Learned estimates of DFT results for real and hypothetical materials (not calculations)

With ML-r²SCAN with spin–orbit coupling, we obtain for ReAgKCl6 in P-31c a spin splitting of the valence band of 0.0 meV.

With ML-r²SCAN, we obtain for Bi2GePd7 in P4mm an imaginary part of the interband dielectric function at 5 eV of 6.7.